Surrogate-model predictions

* gallium monophosphide, Zn–Zn defect pair (Zn_Ga–Zn_Ga): ML-estimated HSE06 pairing energy (EF = Ev + Eg/2, positive if bound) -0.35 eV
* elemental silicon, Bi–Fe defect pair (Bi_Si–Feᵢ): ML-estimated HSE06 pairing energy (neutral defects, positive if bound) 0.09 eV
* β-gallium sesquioxide, Li–N defect pair (Li_Ga–Nᵢ): ML-predicted HSE06 pairing energy (Li_Ga[-1] + Nᵢ[+2] -> (Li_Ga–Nᵢ)[+1], positive if bound) 2.57 eV
* zinc monoxide, La–F defect pair (La_Zn–Fᵢ): surrogate HSE06 pairing energy (La_Zn[+1] + Fᵢ[-1] -> (La_Zn–Fᵢ)[0], positive if bound) 1.03 eV
* germanium, F–Lu defect pair (F_Ge–Lu_Ge): ML-HSE06 (remark: shallow levels aren't counted) (-1/0) charge transition level below the CBM 0.11 eV
* bixbyite scandium sesquioxide (space group Ia-3), diffusion of interstitial Pt, 2+ charge state: ML-predicted r2SCAN migration barrier 1.89 eV
* rutile germanium(IV) oxide, Si–Cl defect pair (Si_Ge–Clᵢ): estimated HSE06 pairing energy (Si_Ge[0] + Clᵢ[+2] -> (Si_Ge–Clᵢ)[+2], positive if bound) 0.35 eV
* indium monophosphide, As–W defect pair (As_In–W_In): estimated HSE06 (remark: shallow levels aren't counted) (0/+1) charge transition level above the VBM 1.28 eV
* hexagonal lanthanum sesquioxide, C–Hf defect pair (C_O–Hf_La): ML-HSE06 pairing energy (C_O[-2] + Hf_La[+1] -> (C_O–Hf_La)[-1], positive if bound) 0.97 eV
* hcp titanium (space group P6₃/mmc), vacancy-assisted diffusion of substitutional N on Ti sites: ML-estimated r2SCAN migration barrier 1.51 eV
* tungstenite (tungsten(IV) sulfide) (space group P6₃/mmc), Si–Zn defect pair (Si_S–Zn_W): surrogate HSE06 (remark: shallow levels aren't counted) (-3/-2) charge transition level above the VBM 1.35 eV
* gallium mononitride, In–vacancy defect pair (In_Ga–Vac_N): estimated HSE06 pairing energy (In_Ga[0] + Vac_N[+1] -> (In_Ga–Vac_N)[+1], positive if bound) 0.57 eV
* monoclinic zirconium(IV) oxide (space group P2₁/c), C–Sr defect pair (C_Zr–Sr_Zr): estimated HSE06 (remark: shallow levels aren't counted) (0/+1) charge transition level above the VBM 0.65 eV
* 2H-moly disulfide (space group P6₃/mmc), C–Fe defect pair (Cᵢ–Feᵢ): ML-HSE06 pairing energy (EF = Ev + Eg/2, positive if bound) 1.1 eV
* 4H-carborundum, S–Sn defect pair (S_C–Sn_Si): surrogate HSE06 (remark: shallow levels aren't counted) (+1/+2) charge transition level below the CBM 0.65 eV
* α-aluminum(III) oxide (space group R-3c), Be–Co defect pair (Be_Al–Coᵢ): ML-predicted HSE06 pairing energy (Be_Al[0] + Coᵢ[+2] -> (Be_Al–Coᵢ)[+2], positive if bound) 1.98 eV